Machine-learning estimates, not calculations

| compound | method | remark | work of separation [J m-2] |
|---|---|---|---|
| Pd (001)/WC-terminated W2C (110) | estimated r2SCAN+rVV10 | this method has passed no lab check, and failed one on pairs that react | 4.2 |
| film of cubic Nb3Pt (100) on tetragonal SrMoO4 (001) | estimated r2SCAN+rVV10 | this method failed a lab check: work of separation | 2.2 |